Estimated by a model fitted to DFT

compound  symmetry  system  theory  result
low quartz (SiO2)  -  first-neighbour pair formed by a single Mg atom replacing Si and substitutional Zn on the Si site  ML-HSE06  equilibrium binding energy at the conduction band's bottom -2.71 eV
crystalline InGaZnO4, with Ga and Zn ordered in rows  -  Li substituting for In paired with a Mn atom at an interstitial site  ML-estimated HSE06  binding energy (positive if they attract) (between neutral defects) 5.91 eV
4H-SiC  -  Pd on the C sublattice next to one Ga atom in place of a host Si atom  ML-predicted HSE06  binding energy (positive if they attract) (Ga_Si(-1) + Pd_C(-1) → Ga_Si–Pd_C(-2)) -0.28 eV
bulk 2H-WSe2  -  Hf-on-W substitution immediately neighbouring the P-on-Se substitution  estimated HSE06  complex binding energy for total charge -2 -0.4 eV
beta-Si3N4  -  complex of B at a Si site and a Na atom at an interstitial site  ML-predicted HSE06  complex binding energy, B_Si(-1) + Na_i(+1) → B_Si–Na_i(0) 1.05 eV
θ-Al2O3  -  C on the O site beside Be replacing an Al atom  ML-estimated HSE06  fixed-charge binding energy for Be_Al(-1) + C_O(+2) → Be_Al–C_O(+1) 2.1 eV
sinoite (Si2N2O)  -  Sc on the Si site paired with a vacant O site  ML-predicted HSE06  binding energy (positive if they attract) (Sc_Si(-1) + v_O(+2) → Sc_Si–v_O(+1)) 2.97 eV
monoclinic HfO2  P21/c  Fe on Hf's site next to In on Hf's site  estimated HSE06  binding energy, neutral complex from neutral partners 0.58 eV